Values estimated by a neural network for possibly hypothetical materials (not calculations).

With ML-r²SCAN with HSE06 band edges, we obtain for RhPb2 on a Si(100) substrate, with Al segregated at the interface (remark: this method failed a lab check) an electron barrier of 0.62 eV.

With ML-r²SCAN with HSE06 band edges, we obtain for NiGa on a ZnO(000-1) substrate (remark: this method failed a lab check) an electron barrier of -0.15 eV.